At the ML-r²SCAN level, BaCaV4N8 (space group P-31m) (at 300 K) shows a frequency below which heat is carried (90%) of 273 cm-1.

At the ML-r2SCAN+rVV10 level, PSnSe3 (space group R-3, No. 148) (T/K = 300) shows a frequency below which heat is carried (90%) of 85 cm-1.

At the ML-r²SCAN level, Be2ZnHgSe4 (space group Cm) (at 300 K) shows a frequency below which heat is carried (90%) of 129 cm-1.

At the ML-r²SCAN level, MgLiFeO3 (space group C2/m) (at 300 K) shows a frequency below which heat is carried (90%) of 275 cm-1.

According to ML-r²SCAN, BiLa3O3 (space group C2/m, No. 12) (T/K = 300) has a frequency below which heat is carried (90%) of 116 cm-1.

According to ML-r2SCAN+U, Sr2In2O5 (space group Ima2) (at 300 K) has a frequency below which heat is carried (90%) of 184 cm-1.

According to ML-r²SCAN, Cs2CN2 (space group C2/m) (at 300 K) has a frequency below which heat is carried (90%) of 93 cm-1.

According to ML-r²SCAN, CrGaN2 (space group Pna2_1, No. 33) (T/K = 300) has a frequency below which heat is carried (90%) of 163 cm-1.